Predictions of a model fitted to DFT for real and hypothetical materials.

Crystal  Functional  Mass density ρm [g/cm3]
amorphous Si76Al17Ta7 oxide  an ML model of a learned potential  2.6